Machine-learning estimates, not calculations

| crystal | space group | system | functional | migration barrier [eV] |
|---|---|---|---|---|
| α-quartz SiO2 | - | Ga hopping between interstitial positions, charge state +1 | ML-r2SCAN meta-GGA | 0.24 |
| zinc blende AlAs | - | Sb hopping between interstitial positions, charge state +1 | ML-estimated r2SCAN meta-GGA | 1.07 |
| monoclinic HfO2 | - | C hopping between interstitial positions, charge state +2 | estimated r2SCAN meta-GGA | 1.28 |
| bixbyite Sc2O3 | - | Se hopping between interstitial positions, charge state 0 | ML-estimated r2SCAN meta-GGA | 1.36 |
| zinc blende GaSb | - | W hopping between interstitial positions, charge state +1 | ML-estimated r2SCAN meta-GGA | 1.12 |
| ZrO2 | P42/nmc | As migration by the interstitial mechanism, tetragonal, charge +1 | estimated r2SCAN meta-GGA | 1.42 |
| zircon-type ZrSiO4 | - | N hopping between interstitial positions, charge state -1 | ML-estimated HSE06 hybrid DFT | 1.37 |
| TiO2 | I41/amd | Fe migration by the vacancy mechanism, anatase, on Ti's site, paired with a vacancy of Ti, charge 0 | estimated r2SCAN meta-GGA | 2.42 |
| rutile GeO2 | - | In hopping between interstitial positions, charge state +1 | ML-r2SCAN meta-GGA | 0.71 |
| hcp Co | - | diffusion of the Cr(Co)-v(Co) complex | estimated r2SCAN meta-GGA | 0.78 |
| SiC | P63mc | Co migration by the vacancy mechanism, 4H, on C's site, paired with a vacancy of C, charge 0 | estimated r2SCAN meta-GGA | 4.51 |
| orthorhombic Si2N2O | - | Pt hopping between interstitial positions, charge state +1 | ML-r2SCAN meta-GGA | 0.65 |